Estimated by a model fitted to DFT

When the Pd2Si (10−11) (Fe2P type)/Al (001) interface is calculated with surrogate r2SCAN+rVV10 (remark: this method has passed no lab check, and failed one on pairs that react), the reversible work per unit area to separate the interface into two free surfaces is 2.78 J/m².
We ran surrogate r2SCAN+rVV10 on the K (100)/Mo2B (001) interface and found that its work per unit area to separate the interface into two free surfaces is 1.28 J/m².
When the Sr2Ru3O10 (10-1)/MnPd (001) interface is calculated with surrogate r2SCAN+rVV10, the work per unit area to separate the interface into two free surfaces is 4.49 J/m².
When the BeTe (110)/LuVO4 (100) interface is calculated with surrogate r2SCAN+rVV10, the work per unit area to separate the interface into two free surfaces is 0.46 J/m².
When the Ru5Si3 (010)/Pd7Se4 (110) interface is calculated with surrogate r2SCAN+rVV10, the work per unit area to separate the interface into two free surfaces is 3.3 J/m².
When the Al (111)/Ag3PS4 (010) interface is calculated with surrogate r2SCAN+rVV10 (remark: this method failed a lab check: work of separation), the work per unit area to separate the interface into two free surfaces is 0.86 J/m².
We ran surrogate r2SCAN+rVV10 on the B-terminated HfB2 (0001) (aluminium diboride type)/Rh (001) interface (remark: this method has passed no lab check, and failed one on pairs that react) and found that its reversible work per unit area to separate the interface into two free surfaces is 5.66 J/m².
When the Cu2ZnSiTe4 (110)/Cu2CdGeTe4 (110) interface is calculated with surrogate r2SCAN+rVV10, the work per unit area to separate the interface into two free surfaces is 1.22 J/m².
When Pnma BaCO3(101) on F-43m ZnS(100) is calculated with surrogate r2SCAN+rVV10, the work per unit area to separate the interface into two free surfaces is 0.75 J/m².
We ran surrogate r2SCAN+rVV10 on Ccce AuSn4(010) on Pm-3m ZrIr3(100) and found that its work per unit area to separate the interface into two free surfaces is 3.5 J/m².
When the NdSb (100)/tetragonal BaTiO3 (100) interface is calculated with surrogate r2SCAN+rVV10 (remark: this method failed a lab check: work of separation), the work per unit area to separate the interface into two free surfaces is 1.15 J/m².
When the La10Si8O3 (10-10)/ZrTe2 (0001) interface is calculated with surrogate r2SCAN+rVV10, the work per unit area to separate the interface into two free surfaces is 1.18 J/m².
We ran surrogate r2SCAN+rVV10 on the Na2S5 (011)/Sr2ZnN2 (001) interface and found that its work per unit area to separate the interface into two free surfaces is 0.48 J/m².
We ran surrogate r2SCAN+rVV10 on Nb(110) on WO2(100) (tugarinovite structure) (remark: this method has passed no lab check, and failed one on pairs that react) and found that its reversible work per unit area to separate the interface into two free surfaces is 3.01 J/m².
When the Ca2SnO4 (010)/Tl2PtCl6 (111) interface is calculated with surrogate r2SCAN+rVV10, the work per unit area to separate the interface into two free surfaces is 0.73 J/m².
When the K3P (0001)/ZnPdF6 (0001) interface is calculated with surrogate r2SCAN+rVV10, the work per unit area to separate the interface into two free surfaces is 2.47 J/m².
When the BaH2 (001)/SrO2 (001) interface is calculated with surrogate r2SCAN+rVV10, the work per unit area to separate the interface into two free surfaces is 0.58 J/m².
We ran surrogate r2SCAN+rVV10 on the Nb21S8 (110)/Nb (110) interface and found that its work per unit area to separate the interface into two free surfaces is 4.2 J/m².
We ran surrogate r2SCAN+rVV10 on the InN (10-10)/Na2PtO2 (011) interface and found that its work per unit area to separate the interface into two free surfaces is 0.9 J/m².
When P4/mmm TiAl(110) on Pm-3m ScPd3(100) is calculated with surrogate r2SCAN+rVV10, the work per unit area to separate the interface into two free surfaces is 4.75 J/m².
We ran surrogate r2SCAN+rVV10 on the Nb2C (100)/hexagonal CdS (10-10) interface (remark: this method failed a lab check: work of separation) and found that its work per unit area to separate the interface into two free surfaces is 2 J/m².
When R-3c Zr3O(10-11) on Pnma SrNbO3(010) is calculated with surrogate r2SCAN+rVV10, the work per unit area to separate the interface into two free surfaces is 2.45 J/m².
When the TiTe2 (0001)/cubic NbN (100) interface is calculated with surrogate r2SCAN+rVV10, the work per unit area to separate the interface into two free surfaces is 1.18 J/m².
We ran surrogate r2SCAN+rVV10 on the Li3N (11-20)/ε-GaSe (0001) interface and found that its work per unit area to separate the interface into two free surfaces is 0.62 J/m².